For the model, NbTiSmO₆ gets an ML-estimated low-frequency dielectric constant of 30.1.
"Ca3ZnO4","ML-estimated static dielectric constant ε_s","8.0"